# Neural-network predictions for possibly hypothetical materials

We ran ML-r2SCAN+rVV10 on CeF6Pr [P4/nmm] (remark: 4f levels left out) and found that its predicted bandgap energy is 1.2 eV.
When the (001) surface of As5BiPd2 [I4/mcm] is calculated with ML-r²SCAN, the surface energy per unit area is 0.3 J/m^2.
When migration of the F vacancy in F12MgSb2 [P-1] (ion charge: -1, path: the easiest) is calculated with ML-r2SCAN+rVV10 on a learned potential's paths, the migration energy barrier is 0.6 eV.
When an In(101)/BaF2(111) stack is calculated with ML-r2SCAN+rVV10 (remark: this method failed a lab check), the separation work is 0.3 J/m^2.
When a N substitutional on O in AlGeO3 [P-31m] is calculated with ML-r2SCAN with HSE06 band edges (remark: further charges may be stable), the acceptor ionization energy (0/-) is 2.5 eV.
When a neutral Si-site vacancy in Mo5Si3 [I4/mcm] (Si-rich) is calculated with ML-r²SCAN, the E_form is 2.4 eV.
We ran ML-r2SCAN+rVV10 on non-crystalline Ge58Sb14Te28 (at.%) (remark: a learned potential made the glass) and found that its volumetric mass density is 5.5 g/cm³.
We ran ML-r²SCAN on the crystalline V3Zn/a-ZrO2 interface, interfacial oxygen 4.5 nm⁻² (remark: a learned potential made the glass) and found that its W_sep (unrelaxed) is 3.4 J/m^2.
We ran ML-r2SCAN+U on AgCrF2O2 [P21/m] and found that its conduction-band effective mass is 4 m0.
We ran ML-r2SCAN+U on CuMn2AlO6 [Ibca] and found that its bulk modulus K is 200 GPa.
We ran ML-r2SCAN+rVV10 on ML GeS contacted by Cu(110) and found that its Wad (unrelaxed) is 1.7 J/m^2.
When a film of P-6m2 TaN(10-10) on Fm-3m SrO(100) is calculated with ML-r2SCAN+rVV10 with HSE06 band edges (remark: this method failed a lab check), the Schottky barrier Φn is 3.9 eV.
We ran ML-r²SCAN on one tin and one antimony atom with their lattice sites swapped in PSb5Sn3 [P63/mcm] (charge: 0) and found that its close anti-site pair energy is 0.2 eV.
We ran ML-DD-r2SCANH with spin-orbit coupling on Ag2CdGeTe4 [Pna21] and found that its predicted bandgap energy is 0.9 eV.
We ran ML-r²SCAN on GaRh2W [I4/mmm] and found that its bulk modulus K is 266 GPa.
We ran ML-r²SCAN on K2Sb2Se3 [Pmmm] and found that its bulk modulus K is 17 GPa.
We ran ML-r2SCAN with hybrid band edges on an a-Sc0.5Si0.5O0.39N0.91 gate dielectric on GaN (remark: a learned potential made the glass; this method failed a lab check) and found that its CBO (barrier for electrons) is 1.5 eV.
When the (11-23) surface of IrNaO6Pt [P-31c] is calculated with ML-r²SCAN, the surface energy per unit area is 0.8 J/m^2.
When non-crystalline Ge33Si5Se19S43 (at.%) is calculated with ML-r2SCAN+D3 (remark: a learned potential made the glass), the formation energy per atom (ΔEf) is -0.3 eV/atom.
We ran ML-r²SCAN on Mo4BS8 [F-43m] and found that its bulk modulus K is 102 GPa.
When GePPt5 [R-3] is calculated with ML-r²SCAN (remark: without LO-TO splitting), the ω_max(Γ) is 351 cm⁻¹.
When CaH13Ni7Se [P6/mmm] is calculated with ML-r²SCAN, the bulk modulus K is 105 GPa.
When AcSeY [P4/nmm] is calculated with ML-r2SCAN+rVV10, the formation enthalpy is -1.4 eV/atom.
We ran ML-r2SCAN+rVV10 on the (11-1) surface of La6Ga11TaO28 [C2] and found that its IP is 6.1 eV.